At the ML-r2SCAN+rVV10 with HSE06 band edges level, a P6/mmm TaB2(0001)/F-43m SiGe(110) Schottky contact (remark: this method failed a lab check) shows an n-type SBH of 0.6 eV.

At the ML-r²SCAN level, the selenium–germanium anti-site defect pair in SmSeGe in No. 62 (charge: 0) shows an energy required to interchange two atoms on nearby lattice sites of 2.0 eV.

At the ML-r²SCAN level, Tl6UO12 in No. 148 (remark: without LO-TO splitting) shows a highest optical phonon frequency at Γ of 685 cm^-1.

According to ML-r2SCAN+rVV10, cesium lead carbonate fluoride (CsPb(CO3)F) in No. 187 has a hole effective mass of 1.1 mₑ.

According to ML-r²SCAN, Zr3Si2 on an AlGaN2(000-1) substrate has an interfacial energy per unit area (γ_int) of 0.1 J/m^2.

According to ML-r2SCAN+rVV10, Be5Zn7AsP7 in No. 115 has an average linear thermal expansivity at T = 300 K of 11 10⁻⁶/K.

According to ML-r²SCAN, Li and In on each other's sites in Li2In2SeS3 in C2 (charge: 0) has an energy required to interchange two atoms on nearby lattice sites of 1.1 eV.

According to ML-r2SCAN+U+rVV10, CaAlFeAs2O11 in C2/c (remark: without LO-TO splitting) has a highest optical phonon frequency at Γ of 1011 cm^-1.

According to ML-r²SCAN, Zn5Si2S7 in No. 9 has an E_f of -0.8 eV/atom.

According to ML-r2SCAN with HSE06 band edges, a H interstitial defect in rubidium lithium molybdate (RbLiMoO4) in No. 9 (remark: further charges may be stable) has a (+/0) thermodynamic transition level above the valence band edge of 4.1 eV.

According to ML-HSE06+SOC, InAs0.1875P0.6875Sb0.125/In0.375Al0.625As on Al0.1875Ga0.8125Sb(001) (remark: this method failed a lab check) has a CBM of the second layer relative to the first layer of 0.5 eV.

At the ML-r2SCAN+rVV10 with HSE06 band edges level, antisite Hg on the Al sublattice in AgHg2AlTe4 in No. 121 (remark: further charges may be stable) shows a (0/−) thermodynamic transition level above the valence band edge of 0.0 eV.

At the ML model of a learned potential level, amorphous Si55Sr38Mg7 oxide shows a density of 3.3 g/cc.

According to an ML model of the study of a defect (r2SCAN, against HSE06's band edges), a H interstitial defect in Y3Ga5O12 garnet (remark: further charges may be stable) has a formation energy of the defect with the Fermi level at mid-gap, under growth conditions that favour it of 0.6 eV.

At the ML-r²SCAN level, the C9H11N3S2(1-11) surface in No. 2 shows a valence band maximum below the vacuum level of 5.3 eV.

At the ML-HSE level, Y3O2S3 in I4/mmm shows an estimated band gap of 0.9 eV.

At the ML-r2SCAN with HSE06 band edges level, a N substitutional on Se in zinc gallium selenide (ZnGa2Se4) in No. 82 (remark: further charges may be stable) shows a (0/−) thermodynamic transition level above the valence band edge of 0.8 eV.

At the ML-r²SCAN level, V4Mn3 in No. 148 shows an incompressibility of 93 GPa.

At the ML-r2SCAN+rVV10 with HSE06 band edges level, the NbSe2–1L-MoSSe (S side down) interface (remark: this method failed a lab check) shows an n-type SBH of 1.2 eV.

At the ML-r2SCAN+rVV10 with HSE06 band edges level, the P4/nmm CaHBr(001)/P4_2/mnm MnF2(100) heterointerface shows a VBM of the film relative to the substrate of 0.2 eV.

According to ML-r2SCAN+U and HSE06, BaFeP2O7 in No. 2 has a static k value of 9.

At the ML-r²SCAN level, Sc4BiPSe2 in No. 10 shows an estimated band gap of 0.0 eV.

At the ML-HSE06+SOC level, the Al0.9375Ga0.0625As0.6875P0.3125/AlxGa1−xAs (x = 0.3125) interface, coherently strained to (001)-oriented GaAs (remark: this method failed a lab check) shows a CBM of the second layer relative to the first layer of 0.3 eV.

At the ML-r2SCAN+rVV10 level, the Co(0001)–1L-α-In2Se3 (tetrahedral In down) interface shows an ideal work of separation (unrelaxed) of 2.0 J/m^2.